Values estimated by a neural network for possibly hypothetical materials

Calculations on GdNbSiN₄ (P2₁/c, No. 14) with ML-r2SCAN+rVV10 yield an effective mass of holes of 1.41 m_0.
With ML-r2SCAN+rVV10, we obtain for ordered GaTe₀.₅Se₀.₂₅S₀.₂₅ (P2₁, No. 4) an effective mass of holes of 0.48 m_0.
With ML-r2SCAN+rVV10, we obtain for C₇H₉V₃O₄ (P-1, No. 2) an effective mass of holes of 14.1 m_0.
With ML-r2SCAN+U, we obtain for CsU(PO4)2 (C2/m) an effective mass of holes of 20.5 m_0.
With ML-r2SCAN+U, we obtain for CaCrP₂O₇ (P-1, No. 2) an effective mass of holes of 22.6 m_0.
Calculations on CaTi₂PN₅ (Amm2, No. 38) with ML-DFT-r2SCAN yield an effective mass of holes of 0.98 m_0.
Calculations on CaHAsO₄·H₂O (Pbcn, No. 60) with ML-DFT-r2SCAN yield an effective mass of holes of 12.2 m_0.
Calculations on RbKNa2Se2 (P4mm) with ML-r2SCAN+rVV10 yield an effective mass of holes of 1.89 m_0.
With ML-r2SCAN+U, we obtain for KAgV2Te2O12 (P-3) an effective mass of holes of 7.7 m_0.
Calculations on Li₃AgO₈ (I-4m2, No. 119) with ML-DFT-r2SCAN yield an effective mass of holes of 3.8 m_0.
With ML-r2SCAN+U, we obtain for DyNiPtO4 (C2) an effective mass of holes of 3.7 m_0.
Calculations on GaNO4 (P21/c) with ML-r2SCAN+rVV10, averaged at 300 K yield a mean hole effective mass mh* of 3.8 m_0.
With ML-DFT-r2SCAN, we obtain for Li2CaSiS4 (I-42m) an effective mass of holes of 0.88 m_0.
With ML-r2SCAN+U, we obtain for K₃Ni₂SbO₆ (C2/m, No. 12) an effective mass of holes of 7.6 m_0.
Calculations on Pt2IBr5 (P4212) with ML-r2SCAN+rVV10 yield an effective mass of holes of 3.4 m_0.
With ML-r2SCAN+rVV10, we obtain for C₁₅H₉Cl₂NO₃ (P-1, No. 2) an effective mass of holes of 8.3 m_0.
Calculations on Li3Y2InF12 (I41/a) with ML-DFT-r2SCAN yield an effective mass of holes of 21.2 m_0.
Calculations on RuCa₂S₄ (P-1, No. 2) with ML-DFT-r2SCAN yield an effective mass of holes of 2.44 m_0.
With ML-r2SCAN+rVV10, we obtain for BeIn₂Br₄ (P2₁/m, No. 11) an effective mass of holes of 0.91 m_0.
With ML-r2SCAN+rVV10, we obtain for BeTiO₃ (R-3c, No. 167) an effective mass of holes of 1.70 m_0.
With ML-DFT-r2SCAN, we obtain for CaV₂O₆ (C2/c, No. 15) an effective mass of holes of 6.1 m_0.
With ML-r2SCAN+U, we obtain for Bi2FeSO6 (P21/c) an effective mass of holes of 7.8 m_0.
With ML-DFT-r2SCAN, we obtain for MgFe₂(AsO₄)₂(OH)₂·8H₂O (P-1, No. 2) an effective mass of holes of 26.7 m_0.
With ML-DFT-r2SCAN, we obtain for ordered Sr₀.₇₅Ca₀.₂₅PuS₃ (C2/m, No. 12) an effective mass of holes of 2.48 m_0.